orthorhombic Ca2Pb3Se2S3 (space group P2_12_12_1), (1 0 0) surface, from the bulk band edges; ML-r²SCAN+rVV10; valence band maximum below the vacuum level: 4.81 eV
cubic Cu (space group Fm-3m), dilute Pd impurity; ML-r²SCAN; enthalpy of dissolution of the solute from its elemental form: -0.33 eV
orthorhombic Cr3CoC4 (space group Immm), (0 1 3) surface; ML-r²SCAN; workfunction: 4.45 eV
orthorhombic CsRbSn2P2 (space group Pmc2_1), Rh_Rb center; ML-r²SCAN with HSE06 band edges (remark: further charges may be stable); E(+1/0) - E_VBM: 0.28 eV
hexagonal Li2MgNb8Pd2O24 (space group P6_1); ML-r²SCAN; effective hole mass: 11.3 m_e
monoclinic Hf2TiNbC4 (space group P2/m); ML-r²SCAN; estimated energy gap: 0.00 eV
Ba3ZnMg8(PO4)8 (space group P-3); ML-PBE0; estimated energy gap: 7.65 eV
BaMnH6F3 (space group P63/mmc); ML-HSE; estimated energy gap: 5.13 eV
amorphous Sb2Se98; ML-r²SCAN with HSE06's shift (remark: a learned potential made the glass; this method failed a lab check); estimated Tauc band gap: 1.43 eV
rhombohedral LaAuO3 (space group R-3c), (Au_La + La_Au) defect complex, charge: 0; ML-r²SCAN; swap energy ΔE_swap for two nearby atoms: 3.60 eV
monoclinic Tb2HfS5 (space group C2/m), (1 0 0) surface; ML-r²SCAN (remark: 4f levels left out); valence band maximum below the vacuum level: 6.23 eV
SrTiO3/SrSnO3 on LaInO3(001); an ML model of a dielectric-dependent hybrid with spin–orbit coupling (remark: this method failed a lab check); valence-band edge of SrTiO3 above that of SrSnO3: 0.99 eV